A fitted model's guesses for materials that may not exist

When amorphous As82Al18 oxynitride with 37% N is calculated with ML-r²SCAN (remark: a learned potential made the glass), the predicted gap with tail states is 2.52 eV.
When a-Sb16As4Te75Se5 is calculated with ML-HSE06 (remark: a learned potential made the glass), the predicted gap without tail states is 1.12 eV.
We ran ML-r²SCAN on amorphous Si57Pb43 oxide (remark: a learned potential made the glass) and found that its predicted gap with tail states is 3.14 eV.
We ran ML-HSE06 on amorphous 68.9Al2O3–25.2Ta2O5–5.8SiO2 (mol%) (remark: a learned potential made the glass) and found that its predicted gap with tail states is 5.06 eV.
We ran ML-r²SCAN on amorphous Si37Mg34Al29 oxide (remark: a learned potential made the glass) and found that its predicted gap with tail states is 4.20 eV.
We ran ML-HSE06 on a-Al0.85Ti0.09Sc0.06O1.367N0.119 (remark: a learned potential made the glass) and found that its predicted gap with tail states is 4.01 eV.
When amorphous 42.6SiO2–39.1TiO2–18.3Y2O3 (mol%) is calculated with ML-HSE06 (remark: a learned potential made the glass), the predicted gap with tail states is 4.55 eV.
When a-Y0.36Si0.33Al0.31O1.211N0.303 is calculated with ML-r²SCAN (remark: a learned potential made the glass), the predicted gap with tail states is 3.59 eV.
When a-As14Ge16Te70 is calculated with ML-r²SCAN+D3 (remark: a learned potential made the glass), the predicted gap without tail states is 0.96 eV.
When a-Si0.68Y0.26Al0.06O1.12N0.48 is calculated with ML-r²SCAN (remark: a learned potential made the glass), the predicted gap with tail states is 3.66 eV.
We ran ML-HSE06 on a-Ge0.47Ti0.32Y0.21O1.729N0.11 (remark: a learned potential made the glass) and found that its predicted gap with tail states is 4.05 eV.
We ran ML-r²SCAN on amorphous 77.9SiO2–19.5MgO–2.6Ta2O5 (mol%) (remark: a learned potential made the glass) and found that its predicted gap with tail states is 4.20 eV.